These calculated values have been blurred a little, so none is exact.

What does approximate HSE06 hybrid DFT give for the binding energy E_b for neutral pair from neutral constituents (positive = bound) of F on N's site next to Si on Ga's site in wurtzite GaN (P63mc)? -0.30 eV.
We report the approximate HSE06 hybrid DFT binding energy E_b for F(O)^+ + F(O)^+ -> (F(O)–F(O))^2+ (positive = bound) for F on O's site next to F on O's site in tetragonal SrTiO3 (I4/mcm) (remark: sensitive to the host's soft mode; the perfect host can distort, which the reference lacks) as about 0.2 eV.
With exchange and correlation described by approximate r2SCAN meta-GGA, the maximum E_saddle among steps that move the dopant for diffusion of Au-site Pt via Au vacancies in Au (Fm-3m, no. 225, fcc) is about 1.09 eV.
Approximate HSE06 hybrid DFT metastable (+/0) charge transition level below the CBM for the (H(i) + Zr(Al)) complex in w-AlN: 4.2 eV.
For a system consisting of Tl in the Mo matrix (T = 400 K), the approximate r2SCAN meta-GGA ΔE_seg (deepest site) is about -1.90 eV.
System: a Σ3 (110) twist boundary in molybdenum with sulfur replacing the host atom at the large-volume site; functional: approximate LDA (VASP, on a learned potential's structure, mesh ang: 32); segregation energy normalised per defect: -0.6 eV.
Method: approximate HSE06 + spin-orbit coupling; property: dopant segregation energy referenced to the bulk; structure: Ga_Ge at the a-Ti0.33(Si,Ge)0.67/Si0.5Ge0.5 contact (plane 5, site 3, 1 Ge + 3 Si neighbours, sample 4); value: about -0.53 eV.
Property: migration energy for two-dimensional diffusion in the (0 0 1) plane; system: K migration by the interstitial mechanism in AlN (P63mc, wurtzite, charge +1) (remark: r2SCAN's barrier changed by +0.34 eV from the smaller supercell to the larger, so it may not be converged in the cell's size); approximate r2SCAN meta-GGA value: about 1.02 eV.
For a system consisting of the (Va(S) + O(S)) complex in tungstenite (WS2) (P6_3/mmc, no. 194), the approximate r2SCAN meta-GGA lowest total energy found for defects 4.74 Å apart minus that of the nearest pair in the 0 charge state is about -0.01 eV.
For W migration by the interstitial mechanism in HfO2 (Pca21, polar orthorhombic, charge +6), the approximate r2SCAN meta-GGA E_m along [0 0 1] is 2.34 eV.
For the E_m (3D, upper bound) for B(i) migration in BeO (P6_3mc, no. 186, wurtzite, singly negative), the approximate r2SCAN meta-GGA value is 1.7 eV.
